Surrogate-model predictions for known or invented materials.

We ran ML-r2SCAN on AlH2 (#166) (temp. 300 K) and found that its 4ph percentage of the scattering rate of heat-carrying modes is 12.6.
We ran ML-r²SCAN+rVV10 shifted to the HSE06 gap on LiKSn2Cl6 (#146) and found that its refractive index at a wavelength of 589 nm is 1.96.